Rough figures, taken from calculations and perturbed at random.

The approximate r²SCAN result for the segregation free energy at grain boundaries (ΔF_seg) of oxygen in rhodium at 500 K is about -1.09 eV.
With approximate r²SCAN, the segregation free energy at grain boundaries (ΔF_seg) for nickel in molybdenum at 550 K is -1.6 eV.
The approximate r²SCAN number for the segregation free energy at grain boundaries (ΔF_seg) of Zr in Rh at 550 K is about -0.6 eV.
The approximate r²SCAN segregation free energy at grain boundaries (ΔF_seg) for Y in hcp Co at 650 K is -1.75 eV.
The short answer is that the approximate r²SCAN segregation free energy at grain boundaries (ΔF_seg) for gold in rhodium at 600 K is about -0.34 eV.
Evaluating the segregation free energy at grain boundaries (ΔF_seg) for Ga in Co at 750 K with approximate r²SCAN gives -0.03 eV.
The entry for lanthanum in tantalum at 650 K records the approximate r²SCAN segregation free energy at grain boundaries (ΔF_seg) as -1.2 eV.
The approximate r²SCAN number for the segregation free energy at grain boundaries (ΔF_seg) of carbon in cobalt at 750 K is about -1.0 eV.
